BrO₈Sb₂V in P1̄ was studied in ML-r2SCAN+U, where its G equals 43 GPa. Within ML-r2SCAN meta-GGA, Li₄N₃Ta in Ibca is found to have a formation energy from the elements of -1.0 eV atom⁻¹. Within ML-r2SCAN meta-GGA, CdO₉Ti₄ in Pmma is found to have a static εr of 39. Within ML-r2SCAN meta-GGA, Bi₂F₇NSeZn₃ in P2₁/c is found to have a hole mass of 1.8 mₑ. Within ML-HSE06 hybrid DFT, CCoF₂KO₃ in Fddd is found to have a predicted energy gap of 3.8 eV. Cmcm LaRh(010) on I4/mcm AgAuF4(100) was studied in ML-r2SCAN+rVV10 with HSE06 band edges (remark: this method failed a lab check), where its φBn equals 0.8 eV. Within ML-r2SCAN meta-GGA, amorphous Fe60B23Co17 (remark: a learned potential made the glass) is found to have an energy of formation ΔEf of 0.0 eV atom⁻¹. NiO₁₂P₄ in C2/c was studied in ML-r2SCAN+U, where its predicted energy gap equals 0.9 eV. Ga as a dilute alloying solute in Sb in Fm3̄m was studied in ML-r2SCAN meta-GGA, where its impurity solution energy relative to its pure element equals 0.1 eV. Within ML-r2SCAN+rVV10, Li8Pd3HgN4 in P-43m is found to have a bulk elastic modulus of 88 GPa. Within ML-r2SCAN+rVV10 with HSE06 band edges, hexagonal LaCu₂ (101̄1) on a hexagonal Si₃N₄ (101̄0) substrate (remark: this method failed a lab check) is found to have a φBn of 3.5 eV. Cr₆S(111) in C2/m was studied in ML-r2SCAN meta-GGA, where its surface energy per unit area equals 1.6 J/m2.